Surrogate-model predictions

When an orthorhombic LaRh (001)/cubic silver phosphate (100) stack is calculated with estimated r2SCAN+rVV10 (remark: this method failed a lab check: work of separation), the W$_{sep}$ is 2.8 J/m2.
We ran estimated r2SCAN+rVV10 on a monoclinic HgCdO$_{2}$ (11$\bar{1}$)/cubic carbon (111) stack and found that its W$_{sep}$ is 2.1 J/m2.
When a tetragonal Cr$_{5}$B$_{3}$ (101)/cubic lanthanum (110) stack is calculated with estimated r2SCAN+rVV10, the W$_{sep}$ is 3.5 J/m2.
We ran estimated r2SCAN+rVV10 on a tetragonal strontium disulfide (001)/orthorhombic tetraindium tritelluride (010) stack and found that its W$_{sep}$ is 0.6 J/m2.
When P63/mcm Hf5Ge3(10-10) on Pm-3m ZrRh3(100) is calculated with estimated r2SCAN+rVV10, the W$_{sep}$ is 5.3 J/m2.
We ran estimated r2SCAN+rVV10 on P-6m2 MoP(10-11) on F-43m ScPdSb(110) (remark: this method failed a lab check: work of separation) and found that its W$_{sep}$ is 2.6 J/m2.
When a D022 NbGa$_{3}$ (001)/tetragonal Mo$_{3}$B$_{2}$ (100) stack is calculated with estimated r2SCAN+rVV10, the W$_{sep}$ is 4.2 J/m2.
When Pm-3m FeCo(110) on I4/mmm Th2N2Te(101) is calculated with estimated r2SCAN+rVV10 (remark: this method failed a lab check: work of separation), the W$_{sep}$ is 1.4 J/m2.
When a hexagonal cadmium selenide (11$\bar{2}$0)/cubic gallium antimonide (110) stack is calculated with estimated r2SCAN+rVV10, the W$_{sep}$ is 0.5 J/m2.
We ran estimated r2SCAN+rVV10 on a fcc silver (100)/tetragonal palladium sulfide (001) stack (remark: this method failed a lab check: work of separation) and found that its W$_{sep}$ is 1.7 J/m2.
We ran estimated r2SCAN+rVV10 on an orthorhombic chrome carbide (001)/cubic germanium (110) stack (remark: this method failed a lab check: work of separation) and found that its W$_{sep}$ is 3.2 J/m2.
We ran estimated r2SCAN+rVV10 on bismuth (0001) on a silicon nitride (0001) (β-silicon nitride type) substrate (remark: this method failed its lab check) and found that its W$_{sep}$ is 0.5 J/m2.